Estimated by a model fitted to DFT

- 4H-SiC, Sn(Si)-Li(i) complex: surrogate HSE06 (remark: shallow levels aren't counted) (+1/-1) transition level above the valence band 3.02 eV
- polar orthorhombic HfO2, Se(i) migration, q = +6: estimated r2SCAN migration barrier 2.57 eV
- alpha-quartz SiO2, Ba(Si)-Zr(Si) complex: estimated HSE06 (remark: shallow levels aren't counted) (+2/+1) double donor level above the valence band 0.52 eV
- α-Al2O3, Ta(Al)-Va(O) complex: ML-estimated HSE06 (remark: shallow levels aren't counted) (+2/+1) double donor level above the valence band 4.31 eV